Estimates, from a fitted model

For each compound: ML-estimated modulus of compression [GPa]; ML-estimated formation enthalpy per atom [eV/atom]
CrH2NiO5, 56 -1.4
Ti<sub>0.2</sub>V<sub>0.8</sub>C<sub>0.91</sub>, 269 -0.65
MgGeO<sub>2.97</sub>Ni<sub>0.03</sub>, 186 -2.5
Cd<sub>2</sub>FeH<sub>6</sub>, 59 0.04
CrTa<sub>0.95</sub>Nb<sub>0.05</sub>O<sub>4</sub>, 185 -2.8
CaTi<sub>0.6</sub>Si<sub>1.4</sub>O<sub>5</sub> (C2/c), 124 -3.3
ZrIn<sub>3</sub>, 79 -0.36
Hf<sub>5</sub>Ge<sub>4</sub>, 143 -0.79
Zn0.8Fe0.2Te, 44.8 -0.46
NiRe<sub>2</sub>, 316 -0.06
Eu2PdO4, 147 -2.6
Sr2NiSi2O7, 105 -3.0
Yb<sub>5</sub>Co<sub>3</sub>, 45.0 -0.14
SbAsS<sub>4</sub>, 20.1 -0.19
Co2HgTe4, 60 -0.20
In<sub>2</sub>O<sub>8</sub>TaV, 143 -2.4